Estimates for ideal, clean interfaces

{"compound": "Sc2C(0001) [P-3m1]/SrHg(111) [Pm-3m] interface", "method": "ML-predicted r2SCAN+rVV10", "interfacial work of separation [J m-2]": 1.94}
{"compound": "BaAg5(0001) [P6/mmm]/LiAlSi(110) [F-43m] interface", "method": "ML-predicted r2SCAN+rVV10", "remark": "this method failed a lab check: work of separation", "interfacial work of separation [J m-2]": 1.51}
{"compound": "P63/mmc BN(0001) on R-3 BaSnF6(11-20)", "method": "ML-predicted r2SCAN+rVV10", "interfacial work of separation [J m-2]": 0.33}
{"compound": "Fm-3m Ni(100) on Fm-3m Ag(111)", "method": "ML-predicted r2SCAN+rVV10", "interfacial work of separation [J m-2]": 3.14}
{"compound": "P6/mmm YCu5(0001) on Fm-3m Al(111)", "method": "ML-predicted r2SCAN+rVV10", "interfacial work of separation [J m-2]": 3.47}
{"compound": "Cmcm ZrTe5(010) on P-3m1 NiTe2(0001)", "method": "ML-predicted r2SCAN+rVV10", "interfacial work of separation [J m-2]": 0.28}
{"compound": "TbZn(111) [Pm-3m]/Nb(110) [Im-3m] interface", "method": "ML-predicted r2SCAN+rVV10", "interfacial work of separation [J m-2]": 3}
{"compound": "Pm-3m VRh3(110) on F-43m CdS(110)", "method": "ML-predicted r2SCAN+rVV10", "remark": "this method failed a lab check: work of separation", "interfacial work of separation [J m-2]": 2.04}
{"compound": "AgAlO2(10-10) [P6_3/mmc]/PdSe2(001) [Pbca] interface", "method": "ML-predicted r2SCAN+rVV10", "interfacial work of separation [J m-2]": 0.42}
{"compound": "Ti(0001)/rock salt-type VC(001)", "method": "ML-predicted r2SCAN+rVV10", "remark": "this method has passed no lab check, and failed one on pairs that react", "interfacial work of separation [J m-2]": 4.47}
{"compound": "TiB(101) [Pnma]/PtIn2(111) [Fm-3m] interface", "method": "ML-predicted r2SCAN+rVV10", "interfacial work of separation [J m-2]": 2.93}
{"compound": "P42/mnm V8N(110) on Fm-3m TiN(100)", "method": "ML-predicted r2SCAN+rVV10", "interfacial work of separation [J m-2]": 4.05}
{"compound": "TiSb2(101) [I4/mcm]/Pd7Se2(10-1) [P2_1/c] interface", "method": "ML-predicted r2SCAN+rVV10", "interfacial work of separation [J m-2]": 2.5}
{"compound": "Nb3Se4(10-10) [P6_3/m]/Li2CeP2(0001) [P-3m1] interface", "method": "ML-predicted r2SCAN+rVV10", "remark": "this method failed a lab check: work of separation", "interfacial work of separation [J m-2]": 1.04}
{"compound": "ThTe(111) [Pm-3m]/ScRh3(111) [Pm-3m] interface", "method": "ML-predicted r2SCAN+rVV10", "interfacial work of separation [J m-2]": 3.85}
{"compound": "W(100) [Pm-3n]/NbSe3(001) [P2_1/m] interface", "method": "ML-predicted r2SCAN+rVV10", "interfacial work of separation [J m-2]": 2.79}
{"compound": "P42/mnm CrO2(110) on Fm-3m SrS(100)", "method": "ML-predicted r2SCAN+rVV10", "remark": "this method failed a lab check: work of separation", "interfacial work of separation [J m-2]": 1.03}
{"compound": "R-3c LaCuO3(01-12) on Pnma Na2S5(011)", "method": "ML-predicted r2SCAN+rVV10", "remark": "this method failed a lab check: work of separation", "interfacial work of separation [J m-2]": 0.64}
{"compound": "F-43m ZnTe(110) on I4/m Ba2CaWO6(001)", "method": "ML-predicted r2SCAN+rVV10", "interfacial work of separation [J m-2]": 0.54}
{"compound": "Al(110) [Fm-3m]/KSmS2(0001) [R-3m] interface", "method": "ML-predicted r2SCAN+rVV10", "remark": "this method failed a lab check: work of separation", "interfacial work of separation [J m-2]": 0.2}
{"compound": "Zr5Si3(0001) [P6_3/mcm]/Bi4O7(010) [P-1] interface", "method": "ML-predicted r2SCAN+rVV10", "remark": "this method failed a lab check: work of separation", "interfacial work of separation [J m-2]": 5.15}
{"compound": "MnAs(10-10) [P6_3/mmc]/BaTe2(101) [I4/mcm] interface", "method": "ML-predicted r2SCAN+rVV10", "remark": "this method failed a lab check: work of separation", "interfacial work of separation [J m-2]": 1.05}
{"compound": "Cmcm VB(111) on P63/mmc Ru(10-11)", "method": "ML-predicted r2SCAN+rVV10", "interfacial work of separation [J m-2]": 5.69}
{"compound": "HoTe(100) [Fm-3m]/V2AlC(0001) [P6_3/mmc] interface", "method": "ML-predicted r2SCAN+rVV10", "interfacial work of separation [J m-2]": 2.35}